Machine-learning estimates, not calculations

LiGa(111)/RaF2(111) junction by ML-r2SCAN+rVV10 (remark: this method failed a lab check: work of separation) -> ideal work of separation 1.03 J/m²
Hf5Ge3(10-10)/NbPd3(001) junction by ML-r2SCAN+rVV10 -> ideal work of separation 4.6 J/m²